* La(111) on NaF(110) (rock salt structure): ML-r2SCAN+rVV10 with HSE06 band edges Schottky barrier Φ_n 1.56 eV
* Os(0001)/lithium niobate-type LiTaO₃(101̄0) stack: ML-r2SCAN+rVV10 with HSE06 band edges Schottky barrier Φ_n 1.72 eV
* Ag(111)/wolframite-type ZnWO₄(010) stack: ML-r2SCAN+rVV10 with HSE06 band edges Schottky barrier Φ_n 0.68 eV
* Cu(111)/β-YF3-type YF₃(001) stack: ML-r2SCAN+rVV10 with HSE06 band edges Schottky barrier Φ_n 4.50 eV